Surrogate-model predictions

estimated r2SCAN+rVV10 predicts that orthorhombic ScSi (010) on top of tetragonal Ba2HfS4 (110) (remark: this method failed a lab check: work of separation) has a work of separation of 1.07 J/m². estimated r2SCAN+rVV10 gives P4/nmm TaMoN(001) on Immm CsO(011) (remark: this method failed a lab check: work of separation) a work of separation of 0.41 J/m². estimated r2SCAN+rVV10 predicts that fcc Au (111) on top of orthorhombic Pd3Te2 (010) has a work of separation of 1.81 J/m². estimated r2SCAN+rVV10 predicts that C40 NbGe2 (0001) on top of orthorhombic MgB4 (100) (remark: this method failed a lab check: work of separation) has a work of separation of 1.93 J/m². estimated r2SCAN+rVV10 gives bcc Na (110) on top of monoclinic Cu2GeS3 (010) (remark: this method failed a lab check: work of separation) a work of separation of 1.44 J/m². estimated r2SCAN+rVV10 predicts that hexagonal Ti2InN (0001) on top of cubic Co2MnSi (111) has a work of separation of 4.91 J/m². estimated r2SCAN+rVV10 gives the Nb (110)/LaInO3 (010) interface (remark: this method failed a lab check: a work of adhesion's change between two substrates) a work of separation of 3.38 J/m². estimated r2SCAN+rVV10 predicts that tetragonal Ta2Se (001) on top of kesterite Cu2ZnSnS4 (001) (remark: this method failed a lab check: work of separation) has a work of separation of 0.45 J/m². estimated r2SCAN+rVV10 predicts that tetragonal Ba2CaWO6 (110) on top of tetragonal ScPO4 (110) has a work of separation of 1.03 J/m². estimated r2SCAN+rVV10 gives fcc Pt (111) on top of orthorhombic Sn2S3 (101) (remark: this method failed a lab check: work of separation) a work of separation of 1.51 J/m². estimated r2SCAN+rVV10 predicts that Fm-3m NaBr(110) on P3m1 CuScS2(11-20) has a work of separation of 0.51 J/m². estimated r2SCAN+rVV10 predicts that P4/mbm Mo3B2(110) on F-43m GaP(110) (remark: this method failed a lab check: work of separation) has a work of separation of 3.09 J/m². estimated r2SCAN+rVV10 predicts that the TiAl (101)/NaTaO3 (120) interface (remark: this method failed a lab check: a work of adhesion's change between two substrates) has a work of separation of 1.63 J/m². estimated r2SCAN+rVV10 predicts that hexagonal CdS (0001)A on top of trigonal BaMg2P2 (0001) has a work of separation of 1.18 J/m². estimated r2SCAN+rVV10 gives monoclinic CuAl (001) on top of cubic Mg3NF3 (100) (remark: this method failed a lab check: work of separation) a work of separation of 1.34 J/m². estimated r2SCAN+rVV10 gives fcc Au (100) on top of orthorhombic Ru2Si (001) a work of separation of 2.77 J/m². estimated r2SCAN+rVV10 predicts that cubic CoGa (111) on top of rhombohedral Ni3Se2 (10-11) has a work of separation of 2.14 J/m². estimated r2SCAN+rVV10 predicts that Be(0001) on B-ended Mo2B(001) (CuAl2 structure) (remark: this method has passed no lab check, and failed one on pairs that react) has a work of separation of 3.74 J/m². estimated r2SCAN+rVV10 gives P63/mmc Ti2GaN(0001) on P63/mmc Ti2InN(0001) a work of separation of 5.1 J/m². estimated r2SCAN+rVV10 predicts that Fm-3m Co2FeAl(111) on P63/mcm Hf5Al3N(0001) has a work of separation of 4.6 J/m². estimated r2SCAN+rVV10 gives P-6m2 LiPd(10-11) on P6222 NbGe2(10-10) a work of separation of 2.66 J/m². estimated r2SCAN+rVV10 gives monoclinic Ni3Sn4 (001) on top of orthorhombic ZrGe2 (010) a work of separation of 2.3 J/m². estimated r2SCAN+rVV10 gives orthorhombic PtGe2 (110) on top of cubic Rb2Te (110) (remark: this method failed a lab check: work of separation) a work of separation of 0.68 J/m². estimated r2SCAN+rVV10 gives hexagonal Ti (0001) on top of orthorhombic LaAsTe (101) (remark: this method failed a lab check: work of separation) a work of separation of 2.07 J/m².